Surrogate-model predictions

| compound | theory | remark | result |
|---|---|---|---|
| CaTiO₃(010)/La₂Si₂O₇(011) | surrogate r2SCAN+rVV10 | - | interface separation energy 1.3 J/m2 |
| GdInO₃(10-10)/BaSnO₃(100) | surrogate r2SCAN+rVV10 | - | interface separation energy 1.8 J/m2 |
| CuZn(110) on B-ended YB2(0001) (aluminium diboride structure) | surrogate r2SCAN+rVV10 | this method has passed no lab check, and failed one on pairs that react | work of interfacial separation per unit area 4 J/m2 |
| P63/mmc SrAgP(10-10) on I-43m Li3NbO4(100) | surrogate r2SCAN+rVV10 | - | interface separation energy 0.5 J/m2 |